Estimates for ideal, clean interfaces

crystal, functional, remark, result
Cmce LaOS(111) on Fm-3m AgBr(110), ML-predicted r2SCAN+rVV10, -, separation work 0.69 J/m²
film of hexagonal AuSn(0001) on cubic Si(111), ML-predicted r2SCAN+rVV10, this method failed a lab check: work of separation, separation work 2.4 J/m²
Be(0001)/GaN(101̄0), ML-predicted r2SCAN+rVV10, this method failed its lab check, ideal work of separation (W_sep) 1.92 J/m²
film of tetragonal TiH₂(112) on cubic K₂O(110), ML-predicted r2SCAN+rVV10, this method failed a lab check: work of separation, separation work 2.06 J/m²
Sn(100)/S-terminated Ti₂SC(0001), ML-predicted r2SCAN+rVV10, "this method has passed no lab check, and failed one on pairs that react", ideal work of separation (W_sep) 1.09 J/m²
film of tetragonal W₂B(101) on cubic SrO(100), ML-predicted r2SCAN+rVV10, this method failed a lab check: work of separation, separation work 1.61 J/m²
film of hexagonal Pd₂Ge(101̄0) on monoclinic Ta₂Te₃(201̄), ML-predicted r2SCAN+rVV10, -, separation work 1.14 J/m²
P43212 Cu2S(101) on I4mm BaSrTi2O6(110) [perovskite (100)], ML-predicted r2SCAN+rVV10, -, separation work 0.67 J/m²
film of H-phase Ti₂AlN(0001) on trigonal TiTe₂(0001), ML-predicted r2SCAN+rVV10, -, separation work 2.25 J/m²
film of tetragonal AgIn₅Se₈(001) on rhombohedral LiCoO₂(101̄4), ML-predicted r2SCAN+rVV10, -, separation work 0.54 J/m²
film of rhombohedral MgTiO₃(011̄2) on monoclinic Nb₂O₅(100), ML-predicted r2SCAN+rVV10, -, separation work 2.54 J/m²
Pnma CoB(001) on Fd-3m Si(111), ML-predicted r2SCAN+rVV10, this method failed a lab check: work of separation, separation work 3.53 J/m²
film of hexagonal LaCu₂(101̄0) on tetragonal Bi₂O₂Se(103), ML-predicted r2SCAN+rVV10, this method failed a lab check: work of separation, separation work 2.12 J/m²
film of cubic ScAl₃(110) on spinel ZnCr₂O₄(110), ML-predicted r2SCAN+rVV10, this method failed a lab check: work of separation, separation work 2.77 J/m²
film of cubic VN(100) on orthorhombic Rh₂S₃(100), ML-predicted r2SCAN+rVV10, this method failed a lab check: work of separation, separation work 1.03 J/m²
film of trigonal AlPO₄(0001) on orthorhombic NdBO₃(100), ML-predicted r2SCAN+rVV10, -, separation work 1.91 J/m²
film of monoclinic Pt₅Se₄(001) on tetragonal PdS(110), ML-predicted r2SCAN+rVV10, this method failed a lab check: work of separation, separation work 0.79 J/m²
film of B2 PrHg(111) on B2 NdCd(111), ML-predicted r2SCAN+rVV10, -, separation work 2.55 J/m²
P63/mcm Hf5Si3(0001) on P63/mmc Nb2AlC(0001), ML-predicted r2SCAN+rVV10, -, separation work 4.66 J/m²
I41md NbP(001) on P4/mmm PdHg(101), ML-predicted r2SCAN+rVV10, -, separation work 3.29 J/m²
film of cubic ErSb(100) on cubic MgRh₂O₄(100), ML-predicted r2SCAN+rVV10, this method failed a lab check: work of separation, separation work 3.43 J/m²
film of cubic CoGa(110) on orthorhombic Nb₃B₄(101), ML-predicted r2SCAN+rVV10, -, separation work 3.72 J/m²
Pa-3 CuS2(110) on Fm-3m NaCl(100), ML-predicted r2SCAN+rVV10, this method failed a lab check: work of separation, separation work 0.23 J/m²
film of MgCu2-type HfMo₂(110) on hexagonal Cd(0001), ML-predicted r2SCAN+rVV10, -, separation work 2.69 J/m²